Learned estimates of DFT results for real and hypothetical materials (not simulated directly).

Q: What does ML-DFT-r2SCAN give for tetragonal ordered Ta0.5Nb0.5Mo [P4/mmm]?
A: The ħω_p is 7.97 eV.

Task: estimate the ML-r2SCAN+rVV10 with HSE06 band edges result for a BaF2(110)/KCl(100) junction, fit 2.
Answer: Ev(BaF2) - Ev(KCl) -1.84 eV

Task: estimate the ML-r2SCAN+rVV10 with HSE06 band edges result for the Mg(0001)/NaF(100) interface, fit 2 (remark: this method failed a lab check).
Answer: Ec − EF at the interface 2.53 eV

Q: What does ML-r2SCAN+rVV10 give for tetragonal Tl4SnSb2Se [I-42m] (absolute temperature 300 K)?
A: The isotopically pure κph is 0.61 W/(m·K).